About these data: all values are estimated by a machine-learned model of the named method and are neither calculated nor measured. Some random noise has been added.

The ML-r2SCAN result for the bulk-to-interface segregation energy of H at an interstitial site in the interfacial region of Hf3Si2 (U3Si2 type)/Si(111) (remark: an idealized interface) is about -1.8 eV.
In the case of the V(110)/LaInO3(100) junction incorporating H impurities at 1.4e15 cm⁻² (remark: this method failed a lab check: a work of adhesion's change between two substrates), the relaxed work of adhesion from ML-r2SCAN+rVV10 is about 1.78 J m-2.
The pair binding energy for neutral defects (energy cost of separating the pair) obtained with ML-HSE06 for Sr at a substitutional site complexed with Cd at a substitutional site (Sr_{Ge}–Cd_{Ge}) in Ge is about 1.6 eV.
In the case of a defect pair of an Au dopant on a Si site and a Cu dopant on a Si site in zinc blende SiGe (ordered alloy structure), the binding energy of the complex for neutral pair from neutral constituents (positive means attraction) from ML-HSE06 is 0.51 eV.
Evaluating the overall binding energy for the vacancy-centred BiC3V cluster in silicon (remark: all defects neutral) with ML-HSE06 gives about 3.8 eV.
The segregation energy that ML-r2SCAN assigns to a substitutional B atom at the plane of contact between HfRu and Si(001) (remark: an idealized interface) is -0.8 eV.
Going by ML-r2SCAN, the interface segregation energy (lowest-energy interface site minus semiconductor bulk site) for Mn at an interstitial site at the junction of GdSi (FeB type) and SiGe(110) (remark: an idealized interface) should be about -4.0 eV.
Method: ML-HSE06; property: pair binding energy (> 0 is attractive) for neutral defects; structure: a nearest-neighbor Ni_Si–P_O pair in zircon (ZrSiO₄); value: 3.4 eV.
If you need the interfacial dopant segregation energy for Sb at a site normally held by Si at the interface of SiGe(110) with an overlayer of Pt (remark: an idealized interface), ML-r2SCAN gives about -1.24 eV.
The ML-HSE06 functional places the binding energy Eb (neutral pair from neutral constituents, energy released on pairing) for vanadium in an interstitial position adjacent to a barium dopant on a hafnium site in hafnon (hafnium silicate) at 7.0 eV.
With the ML-r2SCAN functional, the impurity-modified work of separation for the TiN(001)/NbB(010) interface with Cl at 0.44 monolayer coverage (remark: not checked against measurements) works out to 0.36 J m-2.
The ML-HSE06 number for the binding energy (> 0 is attractive) for neutral defects of a defect pair of a substitutional Si impurity at the O site and Ag in an interstitial position (Si_O–Agᵢ) in bixbyite In₂O₃ (Ia-3, #206) is 1.5 eV.
For the complex formed by substitutional La on the Ge site and substitutional La on the Ge site (LaGe–LaGe) in zinc-blende Si0.5Ge0.5 (modeled as an ordered alloy), the binding energy of the complex (neutral pair from neutral constituents, isolated defects minus complex) at the ML-HSE06 level of theory is 1.3 eV.
